| Compound | Space group | Functional | CIE 1976 lightness |
|---|---|---|---|
| Hf2TiMn6NiAu2 | I-4m2 | ML-DFT-r2SCAN | 78 |
| YAlAg | P4/nmm | ML-DFT-r2SCAN | 77 |
| La2Zn3Al3 | Pmmm | ML-DFT-r2SCAN | 86 |
| MnNbRuIr | P3m1 | ML-DFT-r2SCAN | 81 |
| Sr2Mg3Co4 | P-421m | ML-DFT-r2SCAN | 78 |
| Ge4Ru3Ga16 | P4/mmm | ML-DFT-r2SCAN | 79 |
| Ba8Bi3Te4Se | R-3m | ML-r²SCAN+rVV10 | 57 |
| PdGaBi6 | R-3 | ML-r²SCAN+rVV10 | 89 |